Within ML-r2SCAN, orthorhombic Ga2InRu (No. 63) is found to have a plasma frequency along the direction where it is highest of 4.60 eV.
monoclinic Ge6H6Li2O6 (No. 12) was studied in ML-r2SCAN+rVV10, where its predicted change in the smallest direct energy gap per unit volumetric strain equals 1.99 eV.